Machine-learning estimates (not first-principles results):

1. Ag3GaAl2 (space group Pmmn): ML-r²SCAN visible light transmission (VLT) through a 10 nm film 14.0 %
2. trigonal Ti3Cu3Sb4 (space group P-3m1, no. 164): ML-r²SCAN+rVV10 visible light transmission (VLT) through a 10 nm film 25.0 %